Machine-learning estimates, not calculations

estimated HSE06 gives chromium diffusing interstitially in corundum Al2O3 (R-3c, rhombohedral) (q=+1) a migration barrier of 3.2 eV. ML-estimated HSE06 predicts that nickel in an interstitial position complexed with bismuth at a substitutional site in C (Fd-3m, cubic) has an Eb for Bi(C)[-] + Ni(i)[-] → (Bi(C)-Ni(i))[2-] (energy cost of separating the pair) of 1.23 eV.